Estimates for ideal, clean interfaces

Formula & Method & Remark & Ideal work of separation (W_sep) [J m⁻²] \\
\hline
hexagonal Ru₇B₃ (101̄0) on a hexagonal BaAgP (0001) substrate & surrogate r²SCAN+rVV10 & this method failed a lab check: work of separation & 2.13 \\
Fm-3m Rb2PtCl6(111) on P42/mbc PdSe(100) & surrogate r²SCAN+rVV10 & - & 0.4 \\
cubic tantalum nitride (100) on a hexagonal magnesium (0001) substrate & surrogate r²SCAN+rVV10 & - & 1.45 \\
orthorhombic Ag₂BaSnSe₄ (001) on a cubic titanium nickel tin (110) substrate & surrogate r²SCAN+rVV10 & - & 1.8 \\
α-V₃S (101) on a β-Li₃Sb (111) substrate & surrogate r²SCAN+rVV10 & this method failed a lab check: work of separation & 1.28 \\
CsCl-type TbMg (100) on a scheelite hafnium germanate (001) substrate & surrogate r²SCAN+rVV10 & this method failed a lab check: work of separation & 3.15 \\
hexagonal nickel arsenide (101̄0) on a cubic thorium(IV) phosphide (110) substrate & surrogate r²SCAN+rVV10 & this method failed a lab check: work of separation & 1.64 \\
P4/mmm Ca3BN3(110) on R-3c TeO3(01-12) & surrogate r²SCAN+rVV10 & - & 2.82 \\
P6422 TaSi2(0001) on F-43m GaSb(111)A & surrogate r²SCAN+rVV10 & this method failed a lab check: work of separation & 1.56 \\
Cmcm NiB(010) on F-43m NiMnSb(111) & surrogate r²SCAN+rVV10 & - & 3.15 \\
orthorhombic Nb₅B₆ (010) on an orthorhombic silver metasilicate (001) substrate & surrogate r²SCAN+rVV10 & this method failed a lab check: work of separation & 3.12 \\
cubic YZn (110) on an orthorhombic Ag₂BaSnSe₄ (001) substrate & surrogate r²SCAN+rVV10 & this method failed a lab check: work of separation & 1.93 \\